Provenance: each value below was estimated by a machine-learned model emulating the named method, and none was calculated or measured. Some random noise has been added.

For an interface between YPb₂ (relaxed from COD 1523371) and SiGe(110) containing the Sb-on-Si substitution (remark: an idealized interface), the dopant segregation energy (positive if the dopant prefers the semiconductor interior to every interface site) expected from surrogate r²SCAN is about -1.2 eV.
This section concerns TiAl(101) on Hf-terminated SrHfO₃(101) with Mn at a dose of 6.8e14 cm^-2 between them (remark: not checked against measurements), whose relaxed interfacial work of separation in surrogate r²SCAN is 1.59 J/m^2.
With the surrogate r²SCAN+rVV10 functional, the relaxed work of separation (impurity left on the energetically preferred surface) for Pt(111) in contact with LaInO₃(001) across an interface containing 12.3 atoms of O per square nanometre (remark: this method failed a lab check: a work of adhesion's change between two substrates) works out to about 1.13 J/m^2.
In this work, the binding energy (neutral defects, positive if bound) for H(Ge)–Pt(i) in α-Ge at the surrogate HSE level is 3.0 eV.
Density functional theory with surrogate HSE puts the neutral-pair binding energy for the nearest-neighbour configuration of the Bi_Se substitutional defect and Sc on the W sublattice in 1L WSe₂ at 0.7 eV.
The surrogate r²SCAN data give the dopant segregation energy for the Pt_i defect in the interfacial region of MgGa₂ (relaxed from COD 1523559)/Si(111) (remark: an idealized interface) as -2.3 eV.
Result for the Li-Ta pair (Li_Sn–Ta_i) in α-tin monoxide, surrogate HSE level, binding energy (positive if they attract) (between neutral defects): 1.0 eV.
In the case of the Ru_i defect attached to a monovacancy with four Bi substituted in its first shell in Si, the trapping energy (energy released when the neutral cluster binds one more neutral interstitial) from surrogate HSE is about 1.26 eV.
In the surrogate HSE description of Li_{i}-Ru_{Si} in zinc-blende SiGe (No. 216, chemically ordered alloy), the pairing energy for neutral defects (positive means attraction) is about 1.8 eV.
Question: For the (Na$_{i}$–Zn$_{i}$) defect complex in CuAu-I ordered In$_{0.5}$Ga$_{0.5}$As (P$\bar{4}$m2, ordered mixed crystal), what is the pair binding energy for neutral defects (isolated defects minus complex) in surrogate HSE? Answer: 1.03 eV.
For the nearest-neighbour configuration of an empty W lattice site and Sb occupying one S site in 1L WS₂, the surrogate HSE binding energy (energy released when two neutral defects form a neutral pair) is 1.70 eV.
The table lists the surrogate r²SCAN interface segregation energy (lowest-energy interface site minus semiconductor bulk site) for the HfNi₂Si₂/Si(111) interface with substitutional Be on the Si site (remark: an idealized interface) as about -1.3 eV.
For N on the O site paired with F at an interstitial site in ordered Hf0.5Zr0.5O2 (Pc, compositionally ordered alloy), the surrogate HSE pairing energy (> 0 is attractive) for neutral defects is 0.4 eV.
Q: What is the surrogate HSE E$_b$ for neutral pair from neutral constituents (positive = bound) for Al on Ge's site next to interstitial Nb in diamond-cubic Ge (Fd-3m)? A: about 1.7 eV.
For In on Si's site next to Pd on Si's site in diamond cubic Si (Fd-3m), surrogate HSE gives the binding energy E_b (positive = bound) for neutral pair from neutral constituents as 1.2 eV.
Note that the surrogate HSE binding energy (positive if they attract) (between neutral defects) for Sn on the Al site neighboring Br on the O site (Sn_Al–Br_O) in rhombohedral perovskite AlLaO₃ is 0.28 eV.
